Estimates for ideal, clean interfaces

ML-predicted r2SCAN+rVV10 gives P63/mmc Os(10-10) on P6/mmm CoSn(10-10) a work per unit area to separate the interface into two free surfaces of 4.78 J/m2.